ML estimates

Q: What does ML-r2SCAN give for Mo6CP2 in C2/m?
A: The universal anisotropy index is 0.40.

Q: What does ML-r2SCAN give for Y2Au4AgAl3 in P-4m2?
A: The universal anisotropy index is 0.68.